Values estimated by a neural network for real and hypothetical materials.

| Formula | Symmetry | System | Method | Remark | Result |
|---|---|---|---|---|---|
| 1L h-BN/ZrSiTe | - | - | ML-r²SCAN+rVV10 with HSE06 band edges | this method failed a lab check | n-type Schottky barrier 3.7 eV |
| Zn₂SnN₃ | Cmc2₁ | (100)-oriented surface | ML-r²SCAN+rVV10 | - | workfunction 5.4 eV |
| W₂MoSe₄S₂ | P3m1 | - | ML-r²SCAN+rVV10 | - | m_h* 0.9 m_e |
| Nb10C9 | C2/c | - | ML-r²SCAN | - | heat of formation -0.7 eV atom⁻¹ |
| SrInNbO₅ | Fdd2 | - | ML-r²SCAN | - | κ_L (avg., isotopically pure, 300 K, r2SCAN-BTE) 1.8 W m-1 K-1 |
| Ca₂Ge₂AsP₃ | C2 | (001)-oriented surface, from the bulk band edges | ML-r²SCAN+rVV10 | - | ionization potential (IP) 4.0 eV |
| C₁₀H₁₄O₄Pd | P2₁/c | - | ML-r²SCAN+rVV10 | - | κ_L (avg., isotopically pure, 300 K, r2SCAN-BTE) 1.6 W m-1 K-1 |
| PtAgSb₂ | P-3m1 | (02-21)-oriented surface | ML-r²SCAN | - | workfunction 4.6 eV |
| ScTa3C3 | R3m | (0001) surface | ML-r²SCAN+rVV10 | - | workfunction 4.3 eV |
| Rh₂TiGa | P4/mmm | - | ML-PBEsol | - | bulk modulus 218 GPa |
| Sr₉Ni₇O₂₁ | R-3c | - | ML-r²SCAN+U, with HSE06's ε∞ | - | static dielectric constant κ 15 |
| Sc₂(SeO₃)₂(SeO₄) | C2/c | (110)-oriented surface | ML-r²SCAN+rVV10 | - | ionization potential (IP) 7.5 eV |